At the ML-r2SCAN+rVV10 level, amorphous Hf58Ta21La21 oxide (remark: a learned potential made the glass) shows a formation energy of -3.62 eV atom⁻¹. According to ML-r2SCAN, amorphous HfO2 with a crystalline Ni3Pt metal gate, with 4.5 interfacial O atoms per nm² (remark: a learned potential made the glass) has a work of separation with slabs frozen at the interface geometry of 2.16 J/m². According to ML-HSE06, RhAlRuY2 (C2/m, No. 12) has an estimated VBM–CBM gap of 0.00 eV. According to ML-r2SCAN with HSE06 band edges, interstitial Ga in CaZr2TeO8 (Cmmm) (in the growth that favours it most) (remark: further charges may be stable) has a defect formation energy E^f for a mid-gap Fermi level of 1.28 eV.